| formula | functional | remark | separation work [J/m2] |
|---|---|---|---|
| film of hexagonal Ru (0001) on cubic CdSe (110) | ML-r2SCAN+rVV10 | this method failed a lab check | 1.80 |